Surrogate-model predictions

1. RuO2(110) [P4_2/mnm] on an Al(100) [Fm-3m] substrate: ML-r2SCAN+rVV10 ideal work of separation (W_sep) 3.42 J m-2